Predictions of a model fitted to DFT for materials that may not exist.

We ran ML-r2SCAN+rVV10 with HSE06 band edges on P4/mbm Mo3B2(100) on R-3 Te4O9(0001) (remark: this method failed a lab check) and found that its p-SBH is 2.85 eV.